Machine-learning estimates, not calculations

## orthorhombic NbB(010) deposited on cubic AuZn(100)
estimated r2SCAN+rVV10 results
work of separation W_sep: 4.49 J m⁻²

## CsCl-type YbPd(110) deposited on orthorhombic Nb5B6(010)
estimated r2SCAN+rVV10 results
work of separation W_sep: 2.8 J m⁻²

## cubic CoSi(100) deposited on bcc Cr(110)
estimated r2SCAN+rVV10 results
work of separation W_sep: 4.05 J m⁻²

## Fm-3m ThGe(100) on P63/mmc SrAgP(10-10)
estimated r2SCAN+rVV10 results
remark: this method failed a lab check: work of separation
work of separation W_sep: 1.24 J m⁻²

## B2 ThTe(110) deposited on orthorhombic perovskite NdRhO3(100)
estimated r2SCAN+rVV10 results
remark: this method failed a lab check: work of separation
work of separation W_sep: 4.02 J m⁻²

## tetragonal WB(001) deposited on tetragonal ZrS(001)
estimated r2SCAN+rVV10 results
work of separation W_sep: 2.22 J m⁻²

## Pt(001)/PbWO4(001)
estimated r2SCAN+rVV10 results
remark: this method failed a lab check: a work of adhesion's change between two substrates
work of separation W_sep: 0.84 J m⁻²

## Co2Si-type Ni2Ge(100) deposited on orthorhombic NbB(010)
estimated r2SCAN+rVV10 results
work of separation W_sep: 4.15 J m⁻²

## Fd-3m ScNi2(111) on Pm-3m CuAu3(100)
estimated r2SCAN+rVV10 results
work of separation W_sep: 3.72 J m⁻²

## P63/mmc Ru(10-11) on Pm-3m Ni3Ge(111)
estimated r2SCAN+rVV10 results
work of separation W_sep: 4.52 J m⁻²

## tetragonal Ti5Si4(001) deposited on tetragonal Ta2Se(001)
estimated r2SCAN+rVV10 results
work of separation W_sep: 1.31 J m⁻²

## cubic TiC(100) deposited on cubic LaRu2(110)
estimated r2SCAN+rVV10 results
work of separation W_sep: 3.1 J m⁻²